Machine-learning estimates, not calculations

{"compound": "monoclinic ZrO2", "space_group": "P21/c", "system": "Lu on Zr's site next to interstitial F", "method": "estimated HSE06", "charge-neutral pair binding energy [eV]": 1.05}
{"compound": "rhombohedral LaAlO3", "system": "Li substituting for Al in the first coordination shell of one Y atom in place of a host La atom", "method": "estimated HSE06", "charge-conserving binding energy for Li_Al(+2) + Y_La(0) → Li_Al–Y_La(+2) [eV]": 0.21}
{"compound": "monoclinic HfO2", "system": "vacant Hf site beside N on the O site", "method": "ML-predicted HSE06", "binding energy (positive if they attract) (N_O(+4) + v_Hf(0) → N_O–v_Hf(+4)) [eV]": 4.93}
{"compound": "wurtzite AlN", "space_group": "P63mc", "system": "one Be atom in place of a host Al atom with In occupying one Al site as its nearest neighbour", "method": "ML-estimated HSE06", "binding energy (positive if they attract) (between neutral defects) [eV]": 0.09}